Surrogate-model predictions

compound, functional, remark, work of interfacial separation [J/m²]
Ta3Al2C (100) (P4132) on Ca4P2O (001) (I4/mmm), ML-estimated r²SCAN+rVV10, this method failed a lab check: work of separation, 1.7
TaRu (110) (P4/mmm) on VNi3 (112) (I4/mmm), ML-estimated r²SCAN+rVV10, -, 5.3
TiAl (001) (P4/mmm) on Sr2Nb5O9 (001) (P4/mmm), ML-estimated r²SCAN+rVV10, -, 2.8
Im-3m K(111) on P63/mmc Zr(0001), ML-estimated r²SCAN+rVV10, -, 1
Sr (10-10) (P63/mmc) on FeNi3 (111) (Pm-3m), ML-estimated r²SCAN+rVV10, -, 2.3
Cs (110) (Im-3m) on ZrMo2 (110) (Fd-3m), ML-estimated r²SCAN+rVV10, -, 0.9
P4/mmm CoPt(100) on Pnma CaTiO3(100), ML-estimated r²SCAN+rVV10, this method failed a lab check: work of separation, 1.7
Cu6Sn5 (100) (C2/c) on LaPb3 (110) (Pm-3m), ML-estimated r²SCAN+rVV10, -, 1.5